According to ML-r²SCAN+rVV10 with HSE06 band edges, Sn-terminated strontium stannate (010) with a niobium(110) overlayer has an electron barrier of 0.13 eV. At the ML-r²SCAN+rVV10 with HSE06 band edges level, polar orthorhombic hafnia-structured hafnium oxide (100) with a zinc(0001) overlayer shows an electron barrier of 1.45 eV. At the ML-r²SCAN+rVV10 with HSE06 band edges level, Ca-terminated calcium zirconate (010) with a CuAu(101) overlayer shows an electron barrier of 2.45 eV. According to ML-r²SCAN+rVV10 with HSE06 band edges, Pb(001) on Sc2Si2O7(110) (thortveitite structure) has an electron barrier of 1.75 eV. According to ML-r²SCAN+rVV10 with HSE06 band edges, lanthanum gallate (120) with a CuAu(101) overlayer has an electron barrier of 2.69 eV. According to ML-r²SCAN+rVV10 with HSE06 band edges, Fe(110) on La2SiO5(100) (X1 oxyorthosilicate structure) has an electron barrier of 2.27 eV. According to ML-r²SCAN+rVV10 with HSE06 band edges, calcium oxide (001) with a Pt3Sn(111) overlayer has an electron barrier of 3.01 eV. At the ML-r²SCAN+rVV10 with HSE06 band edges level, yttrium orthoaluminate (001) with a cadmium(0001) overlayer shows an electron barrier of 3.31 eV. At the ML-r²SCAN+rVV10 with HSE06 band edges level, barium tungstate (101) with a palladium(111) overlayer shows an electron barrier of 3.23 eV. According to ML-r²SCAN+rVV10 with HSE06 band edges, TiN(001) on SrSnO3(001) (orthorhombic perovskite structure) has an electron barrier of -0.15 eV. At the ML-r²SCAN+rVV10 with HSE06 band edges level, anatase-structured titanium dioxide (001) with a zinc(0001) overlayer shows an electron barrier of 0.09 eV. According to ML-r²SCAN+rVV10 with HSE06 band edges, lithium metasilicate (100) with a silver(001) overlayer has an electron barrier of 3.43 eV. At the ML-r²SCAN+rVV10 with HSE06 band edges level, lanthanum gallate (010) with an indium(101) overlayer shows an electron barrier of 2.39 eV. At the ML-r²SCAN+rVV10 with HSE06 band edges level, bismuth oxychloride (001) with a titanium nitride (001) overlayer shows an electron barrier of -0.43 eV. At the ML-r²SCAN+rVV10 with HSE06 band edges level, Zn(0001) on KBr(110) (rock salt structure) shows an electron barrier of 2.50 eV. According to ML-r²SCAN+rVV10 with HSE06 band edges, magnesium orthosilicate (100) with a tin(100) overlayer has an electron barrier of 3.54 eV. At the ML-r²SCAN+rVV10 with HSE06 band edges level, rutile-structured germanium dioxide (100) with an indium(101) overlayer shows an electron barrier of -0.34 eV. According to ML-r²SCAN+rVV10 with HSE06 band edges, barium fluoride (110) with a nickel(111) overlayer has an electron barrier of 3.72 eV. According to ML-r²SCAN+rVV10 with HSE06 band edges, V(110) on BaWO4(101) (scheelite structure) has an electron barrier of 1.13 eV. At the ML-r²SCAN+rVV10 with HSE06 band edges level, bismuth oxychloride (001) with an AgMg(110) overlayer shows an electron barrier of -0.24 eV. According to ML-r²SCAN+rVV10 with HSE06 band edges, quartz-structured germanium dioxide (0001) with a silver(001) overlayer has an electron barrier of 0.22 eV. At the ML-r²SCAN+rVV10 with HSE06 band edges level, lanthanum oxychloride (001) with a chromium(110) overlayer shows an electron barrier of 1.39 eV. According to ML-r²SCAN+rVV10 with HSE06 band edges, tantalum(V) nitride (011) with a tungsten(110) overlayer has an electron barrier of 0.26 eV. According to ML-r²SCAN+rVV10 with HSE06 band edges, sodium chloride (110) with a tantalum(110) overlayer has an electron barrier of 1.73 eV.